{"formula": "Si(100) [Fd-3m] deposited on Gd3BiO3(100) [C2/m], coincidence cell 2", "xc": "ML-r2SCAN+rVV10 with HSE06 band edges", "remark": "4f levels left out", "valence offset (film less substrate) [eV]": -0.95}
{"formula": "Mn7Se4", "sg": "P2_12_12", "xc": "ML-r2SCAN", "resistivity at 300 K [μΩ cm]": 180}